## non-crystalline Pb0.87Bi0.13Ox
ML-r²SCAN results
remark: a learned potential made the glass
dielectric constant κ (static): 19.4

## non-crystalline Ag0.4Pb0.33Se0.27
ML-r²SCAN results
remark: a learned potential made the glass
dielectric constant κ (static): 25.5

## non-crystalline Sr0.61B0.29Hf0.1O1.24
ML-r²SCAN results
remark: a learned potential made the glass
dielectric constant κ (static): 11.6

## non-crystalline Al0.91Sn0.09Ox
ML-r²SCAN results
remark: a learned potential made the glass
dielectric constant κ (static): 9.3